# Neural-network predictions for possibly hypothetical materials

formula; method; remark; formation energy [eV/atom]
amorphous SiMgTiON (21.5 at.% Si, 17.7 at.% Mg, 3 at.% Ti, 39.9 at.% O and 17.9 at.% N); ML-r2SCAN meta-GGA; a learned potential made the glass; -2.33
amorphous aluminum scandium titanium silicon oxide (Sc/(Al+Sc+Ti+Si) = 0.21, Ti/(Al+Sc+Ti+Si) = 0.12, Si/(Al+Sc+Ti+Si) = 0.05); ML-r2SCAN meta-GGA; a learned potential made the glass; -3.23
amorphous magnesium aluminum silicon lanthanum oxide (Al/(Mg+Al+Si+La) = 0.26, Si/(Mg+Al+Si+La) = 0.25, La/(Mg+Al+Si+La) = 0.14); ML-r2SCAN meta-GGA; a learned potential made the glass; -3.12
amorphous Se-Sb-Ga (23 at.% Sb and 5 at.% Ga, balance Se); ML-r2SCAN+D3; a learned potential made the glass; -0.13
amorphous Se-Sb-As (15 at.% Sb and 8 at.% As, balance Se); ML-r2SCAN+D3; a learned potential made the glass; -0.01
amorphous Te-Ga-Ge (9 at.% Ga and 6 at.% Ge, balance Te); ML-r2SCAN+D3; a learned potential made the glass; 0.02
amorphous Si79Ta21 oxynitride with 8% N; ML-r2SCAN meta-GGA; a learned potential made the glass; -2.73
amorphous magnesium silicon lanthanum tantalum oxide (Si/(Mg+Si+La+Ta) = 0.28, La/(Mg+Si+La+Ta) = 0.2, Ta/(Mg+Si+La+Ta) = 0.07); ML-r2SCAN meta-GGA; a learned potential made the glass; -3.13